According to ML-DFT (r2SCAN), Mn3NiZn2 [Cmmm] has an ε_2^inter(3 eV) of 13.5.